ML-DFT (r2SCAN) gives the (110) face of orthorhombic Sc6Rh2Sn intermetallic [Immm] a work function of 3.7 eV.